Predictions of a model fitted to DFT for real and hypothetical materials (not first-principles results):

We ran ML-r²SCAN with HSE06 band edges on interstitial H in Al5As3S3 (Pmm2) (under the most favorable growth conditions for the defect) (remark: further charges may be stable) and found that its formation energy ΔEf with the Fermi level at the center of the bandgap is 1.1 eV.
When N on P's site in P4N4Br8 (P42/n) (in the growth that favours it most) is calculated with ML-r²SCAN with HSE06 band edges (remark: further charges may be stable), the formation energy ΔEf with the Fermi level at the center of the bandgap is 4.5 eV.
We ran ML-r²SCAN with HSE06 band edges on interstitial O in CdBi2O4 (P21/c) (in the growth that favours it most) (remark: further charges may be stable) and found that its formation energy ΔEf with the Fermi level at the center of the bandgap is 1.2 eV.
We ran ML-r²SCAN+rVV10 with HSE06 band edges on a F substitutional on Te in Cu2InAlTe4 (I-4) (under the most favorable growth conditions for the defect) (remark: further charges may be stable) and found that its formation energy ΔEf with the Fermi level at the center of the bandgap is 2.4 eV.
We ran an ML model of the study of a defect (r²SCAN, against HSE06's band edges) on interstitial C in FrK2Cu3P2 (R-3m) (remark: further charges may be stable) and found that its E_f(defect) at EF = (EV + EC)/2 for the most favorable chemical potentials is 3.9 eV.
We ran ML-r²SCAN with HSE06 band edges on a vacant Pt site in Nb2Pt3Se8 (Pbam) (under the most favorable growth conditions for the defect) (remark: further charges may be stable) and found that its formation energy ΔEf with the Fermi level at the center of the bandgap is 1.2 eV.
We ran ML-r²SCAN with HSE06 band edges on a Ho substitutional on Zn in ordered ZnSe0.75S0.25 (R3m) (under the most favorable growth conditions for the defect) (remark: further charges may be stable) and found that its formation energy ΔEf with the Fermi level at the center of the bandgap is 0.9 eV.
When a Nd substitutional on Ca in calcium magnesium nitride (P-3m1) (under the most favorable growth conditions for the defect) is calculated with ML-r²SCAN with HSE06 band edges (remark: further charges may be stable), the formation energy ΔEf with the Fermi level at the center of the bandgap is 0.1 eV.
When a W substitutional on Al in calcium pentafluoroaluminate (C2/c) (under the most favorable growth conditions for the defect) is calculated with ML-r²SCAN with HSE06 band edges (remark: further charges may be stable), the formation energy ΔEf with the Fermi level at the center of the bandgap is 1.1 eV.
When a Ti substitutional on Zn in ordered Mg0.75Zn0.25Te (P-43m) (under the most favorable growth conditions for the defect) is calculated with ML-r²SCAN+rVV10 with HSE06 band edges (remark: further charges may be stable), the formation energy ΔEf with the Fermi level at the center of the bandgap is 1.1 eV.
When interstitial H in Na2CdSnSe2S2 (C2) is calculated with an ML model of the study of a defect (r²SCAN+rVV10, against HSE06's band edges) (remark: further charges may be stable), the E_f(defect) at EF = (EV + EC)/2 for the most favorable chemical potentials is 1.1 eV.
When interstitial H in strontium metasilicate (C2/c) is calculated with an ML model of the study of a defect (r²SCAN, against HSE06's band edges, with one trapped carrier's self-interaction removed) (remark: further charges may be stable), the E_f(defect) at EF = (EV + EC)/2 for the most favorable chemical potentials is 1.1 eV.
We ran ML-r²SCAN with HSE06 band edges on a vacant Se site in silver selenogallate (I-42d) (under the most favorable growth conditions for the defect) (remark: further charges may be stable) and found that its formation energy ΔEf with the Fermi level at the center of the bandgap is 1.8 eV.
We ran an ML model of the study of a defect (r²SCAN, against HSE06's band edges) on a Cd substitutional on N in aluminium nitride (P6_3mc) (remark: further charges may be stable) and found that its E_f(defect) at EF = (EV + EC)/2 for the most favorable chemical potentials is 6.5 eV.
We ran an ML model of the study of a defect (r²SCAN+rVV10, against HSE06's band edges, with one trapped carrier's self-interaction removed) on a Te substitutional on I in Ge3I4Br2 (P-3m1) (remark: further charges may be stable) and found that its E_f(defect) at EF = (EV + EC)/2 for the most favorable chemical potentials is 0.1 eV.
When interstitial Ni in Ag2HgGeTe2S2 (C2) is calculated with an ML model of the study of a defect (r²SCAN+rVV10, against HSE06's band edges) (remark: further charges may be stable), the E_f(defect) at EF = (EV + EC)/2 for the most favorable chemical potentials is 1.3 eV.
We ran ML-r²SCAN+rVV10 with HSE06 band edges on a native Ga interstitial in gallium(III) antimonide (P6_3mc) (under the most favorable growth conditions for the defect) (remark: further charges may be stable) and found that its formation energy ΔEf with the Fermi level at the center of the bandgap is 1.6 eV.
When an O substitutional on Sb in diantimony triselenide (Pnma) (under the most favorable growth conditions for the defect) is calculated with ML-r²SCAN+rVV10 with HSE06 band edges (remark: further charges may be stable), the formation energy ΔEf with the Fermi level at the center of the bandgap is 1.0 eV.
When Nb on Zr's site in K2ZrSi3O9 (P63/m) (in the growth that favours it most) is calculated with ML-r²SCAN with HSE06 band edges (remark: further charges may be stable), the formation energy ΔEf with the Fermi level at the center of the bandgap is -0.3 eV.
We ran ML-r²SCAN+rVV10 with HSE06 band edges on a vacant Mg site in Mg2Be3CdHg2S8 (P-1) (under the most favorable growth conditions for the defect) (remark: further charges may be stable) and found that its formation energy ΔEf with the Fermi level at the center of the bandgap is 1.3 eV.
We ran an ML model of the study of a defect (r²SCAN, against HSE06's band edges) on interstitial H in KInHgSeS2 (Fddd) (remark: further charges may be stable) and found that its E_f(defect) at EF = (EV + EC)/2 for the most favorable chemical potentials is 1.0 eV.
When As on S's site in Ag3SbS4 (Pmn21) (in the growth that favours it most) is calculated with ML-r²SCAN with HSE06 band edges (remark: further charges may be stable), the formation energy ΔEf with the Fermi level at the center of the bandgap is 1.6 eV.
When a Dy substitutional on Zn in zinc(II) carbonate (R-3c) (under the most favorable growth conditions for the defect) is calculated with ML-r²SCAN with HSE06 band edges (remark: further charges may be stable), the formation energy ΔEf with the Fermi level at the center of the bandgap is 0.9 eV.
When a Ce substitutional on Mg in zincblende magnesium telluride is calculated with an ML model of the study of a defect (r²SCAN+rVV10, against HSE06's band edges) (remark: further charges may be stable), the E_f(defect) at EF = (EV + EC)/2 for the most favorable chemical potentials is 1.2 eV.
We ran ML-r²SCAN with HSE06 band edges on a vacant Al site in Ba2Al2Se5 (I-42m) (under the most favorable growth conditions for the defect) (remark: further charges may be stable) and found that its formation energy ΔEf with the Fermi level at the center of the bandgap is 0.6 eV.
We ran ML-r²SCAN with HSE06 band edges on an In-on-Ga antisite in AcIn7Ga7P15 (P-3m1) (under the most favorable growth conditions for the defect) (remark: further charges may be stable) and found that its formation energy ΔEf with the Fermi level at the center of the bandgap is -0.1 eV.
We ran ML-r²SCAN with HSE06 band edges on a Nb substitutional on W in yttrium oxytungstate (P2_12_12_1) (under the most favorable growth conditions for the defect) (remark: further charges may be stable) and found that its formation energy ΔEf with the Fermi level at the center of the bandgap is 0.8 eV.
We ran ML-r²SCAN with HSE06 band edges on a Pd substitutional on Lu in La3LuO6 (R3) (under the most favorable growth conditions for the defect) (remark: further charges may be stable) and found that its formation energy ΔEf with the Fermi level at the center of the bandgap is 1.0 eV.
When an As-on-Al antisite in GaAl2As3 (Cc) (under the most favorable growth conditions for the defect) is calculated with ML-r²SCAN with HSE06 band edges (remark: further charges may be stable), the formation energy ΔEf with the Fermi level at the center of the bandgap is 1.7 eV.
We ran ML-r²SCAN+rVV10 with HSE06 band edges on interstitial Li in plumbous oxide (P4/nmm) (under the most favorable growth conditions for the defect) (remark: further charges may be stable) and found that its formation energy ΔEf with the Fermi level at the center of the bandgap is 1.1 eV.
When a vacant S site in AuCrSnS3 (Cmcm) is calculated with an ML model of the study of a defect (r²SCAN, against HSE06's band edges) (remark: further charges may be stable), the E_f(defect) at EF = (EV + EC)/2 for the most favorable chemical potentials is 1.5 eV.
We ran ML-r²SCAN+rVV10 with HSE06 band edges on a Fe substitutional on Mg in Cu2MgGeTe4 (I-42m) (under the most favorable growth conditions for the defect) (remark: further charges may be stable) and found that its formation energy ΔEf with the Fermi level at the center of the bandgap is 0.4 eV.